According to ML-r²SCAN, AlNa₁₄Ba₇As₇H₁₀ in P4/n, No. 85 has a mh* of 1.66 m_0.

At the ML-r²SCAN level, AlRbSe₂ in C2/c, No. 15 shows a mh* of 1.75 m_0.